Machine-learning estimates, not calculations

cubic diamond (carbon), As$_{C}$–Cu$_{i}$
functional: ML-predicted HSE06
binding energy (positive if they attract) (As_C(+1) + Cu_i(+1) → As_C–Cu_i(+2)): -1.3 eV

monoclinic zirconium(IV) oxide in P2$_{1}$/c, no. 14, Ba$_{Zr}$–Te$_{O}$
functional: ML-predicted HSE06
binding energy (positive if they attract) (Fermi level at the conduction band's bottom): 0.75 eV

4H-carborundum, F$_{Si}$–Zn$_{C}$
functional: ML-HSE06
binding energy (positive if they attract) (F_Si(+1) + Zn_C(-1) → F_Si–Zn_C(0)): 3.88 eV

monoclinic hafnium(IV) oxide, C$_{Hf}$–Ca$_{Hf}$
functional: estimated HSE06
binding energy (positive if they attract) (between neutral defects): 1.67 eV

cubic scandium sesquioxide, F$_{O}$–Ge$_{Sc}$
functional: ML-predicted HSE06
binding energy (positive if they attract) (between neutral defects): 2.65 eV

zinc-blende SiGe, C$_{i}$–H$_{i}$, ordered alloy
functional: ML-HSE06
remark: shallow levels aren't counted
transition level below conduction band (+1/0): 0.8 eV

cubic tantalum(IV) carbide in Fm$\bar{3}$m, no. 225, vacancy-assisted diffusion of substitutional vanadium on C sites, rock-salt
functional: ML-predicted r²SCAN
migration barrier: 4.22 eV

HfZrO4 in Pc, Ag on Zr's site next to interstitial Na, an ordered alloy
functional: ML-estimated HSE06
binding energy (positive if they attract) (Ag_Zr(-1) + Na_i(+1) → Ag_Zr–Na_i(0)): 0.76 eV